HfO2(010) (Pbca) on AlF3(0001) / ML-r2SCAN+rVV10 (remark: this method failed a lab check) / work of separation W_sep: 2.21 J m⁻²
CdF2(110) on Sr2SnS4(100) / ML-r2SCAN+rVV10 (remark: this method failed a lab check) / work of separation W_sep: 0.97 J m⁻²
Ag2BaSnS4(001) on Bi2Se3(0001) / ML-r2SCAN+rVV10 (remark: this method failed a lab check) / work of separation W_sep: 0.27 J m⁻²
TaN(11-20) (P-62m) on WSe2(0001), lattice match 2 / ML-r2SCAN+rVV10 (remark: this method failed a lab check) / work of separation W_sep: 0.39 J m⁻²
hexagonal CdS(10-10) on CaSnF6(01-12) / ML-r2SCAN+rVV10 (remark: this method failed a lab check) / work of separation W_sep: 0.45 J m⁻²
FeNi3(111) on CdZnTe2(100) [zincblende (110)] / ML-r2SCAN+rVV10 (remark: this method failed a lab check) / work of separation W_sep: 1.56 J m⁻²
SrPd5(11-21) on RbCl(100) / ML-r2SCAN+rVV10 (remark: this method failed a lab check) / work of separation W_sep: 0.61 J m⁻²
NdZn(111) on hexagonal Sn(0001), lattice match 2 / ML-r2SCAN+rVV10 (remark: this method failed a lab check) / work of separation W_sep: 2.21 J m⁻²
SrSb2O6(10-12) on HfTe3(001), lattice match 2 / ML-r2SCAN+rVV10 (remark: this method failed a lab check) / work of separation W_sep: 0.32 J m⁻²
TiS3(10-1) on SrTiO3(110) / ML-r2SCAN+rVV10 (remark: this method failed a lab check) / work of separation W_sep: 0.54 J m⁻²
AgAlSe2(101) on GaSe(0001) (P6_3/mmc) / ML-r2SCAN+rVV10 (remark: this method failed a lab check) / work of separation W_sep: 0.20 J m⁻²
KZnF3(100) on InSb(100) / ML-r2SCAN+rVV10 (remark: this method failed a lab check) / work of separation W_sep: 0.67 J m⁻²
TiN(100) on Sr3V2O8(01-15), lattice match 2 / ML-r2SCAN+rVV10 (remark: this method failed a lab check) / work of separation W_sep: 1.05 J m⁻²
AgCl(110) on Si2N2O(010), lattice match 4 / ML-r2SCAN+rVV10 (remark: this method failed a lab check) / work of separation W_sep: 1.27 J m⁻²
SrPd5(0001) on hexagonal La(0001) / ML-r2SCAN+rVV10 (remark: this method failed a lab check) / work of separation W_sep: 4.26 J m⁻²
Fm-3m NaF(100) on F-43m InP(100) / ML-r2SCAN+rVV10 (remark: this method failed a lab check) / work of separation W_sep: 0.41 J m⁻²
Zr3AlN(001) on Sr4P2O(001) / ML-r2SCAN+rVV10 (remark: this method failed a lab check) / work of separation W_sep: 1.25 J m⁻²
P21/m MoTe2(001) on Pmn21 Cu2CdSiSe4(110), fit 2 / ML-r2SCAN+rVV10 (remark: this method failed a lab check) / work of separation W_sep: 0.27 J m⁻²
VB(010) on HfSi(110), lattice match 3 / ML-r2SCAN+rVV10 (remark: this method failed a lab check) / work of separation W_sep: 4.08 J m⁻²
I4/mmm Ba2ZrO4(001) on I41/amd TiO2(112) / ML-r2SCAN+rVV10 (remark: this method failed a lab check) / work of separation W_sep: 0.49 J m⁻²
Fm-3m LiI(110) on I-42d ZnSnP2(101), fit 2 / ML-r2SCAN+rVV10 (remark: this method failed a lab check) / work of separation W_sep: 0.45 J m⁻²
NdGa2(10-12) on ZrS2(0001) / ML-r2SCAN+rVV10 (remark: this method failed a lab check) / work of separation W_sep: 1.62 J m⁻²
Rb2PtC2(10-10) on Te2SO7(010) / ML-r2SCAN+rVV10 (remark: this method failed a lab check) / work of separation W_sep: 0.31 J m⁻²
PtF4(110) on hexagonal MoTe2(0001) / ML-r2SCAN+rVV10 (remark: this method failed a lab check) / work of separation W_sep: 0.62 J m⁻²